| compound | symmetry | case | theory | remark | result |
|---|---|---|---|---|---|
| IrO2(110) contact to ML ZrNCl | - | - | ML-r2SCAN+rVV10 | - | ideal work of separation (unrelaxed) 0.33 J/m2 |
| Tl(0001) bonded to Bi2O3(−101) | - | - | ML-r2SCAN+rVV10 with HSE06 band edges | - | electron barrier height 1.25 eV |
| Ti2GaN(0001)/rhombohedral InSe(0001) junction | - | - | ML-r2SCAN+rVV10 | this method failed a lab check | work of separation (WoS) 2.36 J/m2 |
| tetragonal SrVCr2F12 | I4mm | - | ML-r2SCAN+U | - | electron effective mass m* 15.2 m_e |
| Al(111) bonded to KBr(001) | - | - | ML-r2SCAN+rVV10 with HSE06 band edges | - | electron barrier height 2.39 eV |
| Ru host with I solute at T = 500 K | - | - | ML-r²SCAN | - | intergranular segregation free energy -1.46 eV |
| rhombohedral Sr4BiO6 | R-3c | - | ML-r²SCAN | - | predicted band gap 0.00 eV |
| CoSc7Cl12 | R-3 | (14-50) surface, from the bulk band edges | ML-HSE06 | - | IP 4.07 eV |